TiN(001) on top of TiSi(001); ML-r2SCAN+rVV10 (remark: this method failed a lab check); interfacial work of separation: 1.7 J/m^2
Cu3Au(111) on top of CeO2(111); ML-r2SCAN+rVV10 (remark: this method failed a lab check); interfacial work of separation: 1.1 J/m^2
TiN(001) on SnO2(110) (rutile structure); ML-r2SCAN+rVV10 (remark: this method failed a lab check); interfacial work of separation: 1.7 J/m^2
Pd(001) on top of Mo2N(001); ML-r2SCAN+rVV10 (remark: this method failed a lab check); interfacial work of separation: 3.7 J/m^2
W(110) on top of Ca-terminated CaZrO3(010); ML-r2SCAN+rVV10 (remark: this method failed a lab check); interfacial work of separation: 1.5 J/m^2
Mg(0001) on top of tungsten carbide-structured TaN(10−10); ML-r2SCAN+rVV10 (remark: this method failed a lab check); interfacial work of separation: 1.8 J/m^2
NiAl(110) on top of BaWO4(001); ML-r2SCAN+rVV10 (remark: this method failed a lab check); interfacial work of separation: 0.6 J/m^2
Ni(111) on WSi2(101) (molybdenum disilicide structure); ML-r2SCAN+rVV10 (remark: this method failed a lab check); interfacial work of separation: 4.3 J/m^2
Nb(110) on top of NbN(110); ML-r2SCAN+rVV10 (remark: this method failed a lab check); interfacial work of separation: 4.2 J/m^2
W(110) on top of ZnF2(100); ML-r2SCAN+rVV10 (remark: this method failed a lab check); interfacial work of separation: 1.6 J/m^2
Nb(110) on TiB(101) (FeB structure); ML-r2SCAN+rVV10 (remark: this method failed a lab check); interfacial work of separation: 4.6 J/m^2
Mg(0001) on top of YTaO4(−111); ML-r2SCAN+rVV10 (remark: this method failed a lab check); interfacial work of separation: 0.7 J/m^2
Sb(0001) on top of B-terminated YB2(0001); ML-r2SCAN+rVV10 (remark: this method failed a lab check); interfacial work of separation: 1.6 J/m^2
Al(111) on top of Al-terminated Ta2AlC(0001); ML-r2SCAN+rVV10 (remark: this method failed a lab check); interfacial work of separation: 2.5 J/m^2
Al3Sc(111) on top of Re-terminated ReB2(0001); ML-r2SCAN+rVV10 (remark: this method failed a lab check); interfacial work of separation: 4.1 J/m^2
Be(0001) on top of ScB2(10−11); ML-r2SCAN+rVV10 (remark: this method failed a lab check); interfacial work of separation: 2.9 J/m^2
Sr(111) on MgO(001) (rock salt structure); ML-r2SCAN+rVV10 (remark: this method failed a lab check); interfacial work of separation: 0.4 J/m^2
Au(111) on top of WSi2(101); ML-r2SCAN+rVV10 (remark: this method failed a lab check); interfacial work of separation: 2.7 J/m^2
CuAu(101) on top of ZnAl2O4(001); ML-r2SCAN+rVV10 (remark: this method failed a lab check); interfacial work of separation: 0.8 J/m^2
Mo(110) on top of CeO2(110); ML-r2SCAN+rVV10 (remark: this method failed a lab check); interfacial work of separation: 2.4 J/m^2
CuAu(101) on top of TaSi2(0001); ML-r2SCAN+rVV10 (remark: this method failed a lab check); interfacial work of separation: 3.0 J/m^2
Sn(100) on top of Nb2C(01−12); ML-r2SCAN+rVV10 (remark: this method failed a lab check); interfacial work of separation: 2.8 J/m^2
CuPd(110) on Al2O3(11−20) (corundum structure); ML-r2SCAN+rVV10 (remark: this method failed a lab check); interfacial work of separation: 1.3 J/m^2
Ag(111) on top of LiAlO2(100); ML-r2SCAN+rVV10 (remark: this method failed a lab check); interfacial work of separation: 0.5 J/m^2